Neural-network predictions for known or invented materials (not calculations).

With ML-r2SCAN+rVV10 with HSE06 band edges, we obtain for a ZrSi (111) contact on BaGeF<sub>6</sub> (11-20) (remark: this method failed a lab check) an n-type Schottky barrier height of 1.56 eV.
Calculations on rhombohedral cadmium manganese tin oxide (CdMn<sub>2</sub>SnO<sub>6</sub>) (R3, no. 146) with ML-r2SCAN+U yield an effective mass (holes) of 1.12 mₑ.
Calculations on the (01-18) surface of rhombohedral Sb<sub>2</sub>S<sub>3</sub> (R-3m, no. 166) (from the bulk band edges) with ML-HSE06 yield an ionization potential of 5.08 eV.
Calculations on the monolayer SnO/Os (10-10) interface with ML-r2SCAN+rVV10 yield a work of separation without relaxation of 2.38 J m⁻².
Calculations on trigonal titanium ruthenium antimonide (Ti<sub>6</sub>Ru<sub>8</sub>Sb<sub>3</sub>) (P3m1, no. 156) with ML-r²SCAN yield a bulk modulus B<sub>0</sub> of 208 GPa.
With ML-r2SCAN+D3, we obtain for a-Al–Ge–Se–S (8 at.% Al, 21 at.% Ge, 62 at.% Se and 9 at.% S) (remark: a learned potential made the glass) a formation energy per atom of -0.27 eV atom⁻¹.
With ML-r²SCAN, we obtain for Ni alloyed with Y (T = 900 K) a free energy change per solute atom on segregation from the bulk to grain boundaries of -1.66 eV.
With ML-r²SCAN, we obtain for orthorhombic CaLa<sub>4</sub>Cu<sub>5</sub>Ir<sub>2</sub>Au<sub>7</sub> (Pmmm, no. 47) a ΔE<sub>f</sub> of -0.57 eV atom⁻¹.
Calculations on monoclinic strontium zinc chloride (SrZn<sub>3</sub>Cl<sub>8</sub>) (Cm, no. 8) with ML-r²SCAN yield an electron band mass of 0.48 mₑ.
With ML-r²SCAN, we obtain for a neutral O vacancy defect in monoclinic sodium niobium oxide (NaNbO<sub>3</sub>) (C2/m, no. 12) (O-rich regime) a defect formation energy of 5.65 eV.
With ML-r2SCAN with HSE06 band edges, we obtain for a Li vacancy defect in orthorhombic KLiLaNbO<sub>5</sub> (Pmm2, no. 25) (under the most favorable growth conditions for the defect) (remark: further charges may be stable) a defect formation energy with E<sub>F</sub> halfway between the VBM and CBM of 0.39 eV.
Calculations on trigonal zinc beryllium oxide (ZnBe<sub>15</sub>O<sub>16</sub>) (P3m1, no. 156) with ML-r2SCAN+rVV10 yield a bulk modulus B<sub>0</sub> of 223 GPa.
Calculations on Fm-3m LiF(100) on P3221 SiO2(01-11) with ML-r2SCAN+rVV10 with HSE06 band edges yield a valence band discontinuity ΔE<sub>v</sub> (positive if higher in LiF) of -1.23 eV.
Calculations on Zn3SeS2 (P3m1) with ML-r2SCAN+rVV10 yield a ΔE<sub>f</sub> of -0.92 eV atom⁻¹.
Calculations on a-Ba–Si (23 at.% Ba and 77 at.% Si) with ML-r2SCAN+rVV10 (remark: a learned potential made the glass) yield a Young's modulus E of 50.7 GPa.
Calculations on rhombohedral tin platinum fluoride (SnPtF<sub>6</sub>) (R-3, no. 148) with ML-GW (G0W0@r2SCAN) yield an estimated bandgap of 4.91 eV.
With ML-r²SCAN, we obtain for cubic HfCoAg<sub>2</sub> intermetallic (Fm-3m, no. 225) a bulk modulus B<sub>0</sub> of 133 GPa.
With ML-HSE06, we obtain for monoclinic Y<sub>3</sub>GeCN<sub>3</sub> (Pm, no. 6) a ΔE<sub>f</sub> of -1.09 eV atom⁻¹.
Calculations on the (10-1) surface of Hf2Se3S (P-1) (from the bulk band edges) with ML-HSE06 yield an ionization potential of 6.09 eV.
Calculations on monoclinic Cd<sub>2</sub>TeSe (Cm, no. 8) with ML-r2SCAN and r2SCAN+rVV10 yield a static k value of 10.4.
Calculations on the (011) surface of orthorhombic Sr<sub>6</sub>Y<sub>3</sub>Th<sub>2</sub>Ag<sub>3</sub>S<sub>16</sub> (P2<sub>1</sub>2<sub>1</sub>2<sub>1</sub>, no. 19) with ML-r²SCAN yield an ionization potential of 4.98 eV.
With ML-r2SCAN+rVV10, we obtain for amorphous Zn51Y21Hf17In11 oxide (remark: a learned potential made the glass) a Young's modulus E of 106 GPa.
With ML-HSE06, we obtain for rhombohedral strontium lanthanum gadolinium oxide (SrLa<sub>3</sub>Gd<sub>4</sub>O<sub>12</sub>) (R-3c, no. 167) an estimated bandgap of 0.00 eV.
Calculations on the Al<sub>0.75</sub>Ga<sub>0.25</sub>As<sub>0.375</sub>Sb<sub>0.625</sub>/AlSb heterojunction, (001) orientation, at the in-plane lattice constant of InAs with ML-HSE06+SOC (remark: this method failed a lab check) yield a conduction band discontinuity ΔE<sub>c</sub> (positive if higher in AlSb) of 0.15 eV.
Calculations on Rh/ZnO (0001) with ML-r²SCAN yield an interfacial energy γ of 2.00 J m⁻².
Calculations on the (20-1) surface of Mg5CrSe6 (C2/m) with ML-r2SCAN+rVV10 yield an ionization potential of 4.10 eV.
With ML-r²SCAN, we obtain for the (101) surface of Ba2Cu3Sn5 (Ibam) a work function φ of 3.63 eV.
Calculations on monoclinic Fe(SeO<sub>3</sub>)F (P2<sub>1</sub>/c, no. 14) with ML-r2SCAN+U+rVV10 and HSE06 yield a static k value of 10.3.
Calculations on tetragonal La<sub>2</sub>Rh<sub>4</sub>CoIn<sub>3</sub> intermetallic (P-4m2, no. 115) with ML-r²SCAN yield an estimated bandgap of 0.00 eV.
Calculations on Fm-3m K2S(110) on Pm-3m ZrRh3(111) with ML-r2SCAN+rVV10 (remark: this method failed a lab check) yield a work of separation of 1.36 J m⁻².
With ML-r²SCAN, we obtain for Ga3B3SbP5 (Imm2) a ΔE<sub>f</sub> of -0.27 eV atom⁻¹.
Calculations on La on Sr's site in SrCa2Pb4S7 (C2/m) with ML-r2SCAN with HSE06 band edges (remark: further charges may be stable) yield a charge-state transition level (1+/0) referenced to the VBM of 2.14 eV.